{"formula": "intermetallic Sc4CuAg", "sg": "#216", "xc": "ML-r2SCAN", "reflectivity (650 nm) [%]": 56}
{"formula": "Mo2Co3Sn", "sg": "P63/mmc", "xc": "ML-r2SCAN", "reflectivity (650 nm) [%]": 59}
{"formula": "intermetallic RhPdSn4", "sg": "#123", "xc": "ML-r2SCAN", "reflectivity (650 nm) [%]": 56}
{"formula": "intermetallic Y2Pd4In3", "sg": "#115", "xc": "ML-r2SCAN", "reflectivity (650 nm) [%]": 59}
{"formula": "intermetallic YW15Ru48", "sg": "#42", "xc": "ML-r2SCAN", "reflectivity (650 nm) [%]": 65}
{"formula": "TaInSi9PdW12", "sg": "P-6m2", "xc": "ML-r2SCAN", "reflectivity (650 nm) [%]": 54}
{"formula": "intermetallic Ca2Ag3Zn2", "sg": "#12", "xc": "ML-r2SCAN", "reflectivity (650 nm) [%]": 76}
{"formula": "Ru8Si4O3", "sg": "#12", "xc": "ML-r2SCAN", "reflectivity (650 nm) [%]": 52}
{"formula": "intermetallic AgGa2Al3", "sg": "#12", "xc": "ML-r2SCAN", "reflectivity (650 nm) [%]": 86}
{"formula": "intermetallic ZrW14Nb", "sg": "#8", "xc": "ML-r2SCAN", "reflectivity (650 nm) [%]": 59}
{"formula": "SrMg2Si2Sn2At", "sg": "#129", "xc": "ML-r²SCAN+rVV10", "reflectivity (650 nm) [%]": 43}
{"formula": "SrF2Si4", "sg": "#71", "xc": "ML-r2SCAN", "reflectivity (650 nm) [%]": 36}
{"formula": "intermetallic InPtRhGa", "sg": "#216", "xc": "ML-r2SCAN", "reflectivity (650 nm) [%]": 47}
{"formula": "intermetallic Y2Ir2Zn", "sg": "#15", "xc": "ML-r2SCAN", "reflectivity (650 nm) [%]": 50}
{"formula": "strontium tin silicide Sr4Sn5Si2", "sg": "#10", "xc": "ML-r2SCAN", "reflectivity (650 nm) [%]": 49}
{"formula": "ThTe3 (thorium tritelluride)", "sg": "#194", "xc": "ML-r2SCAN", "reflectivity (650 nm) [%]": 41}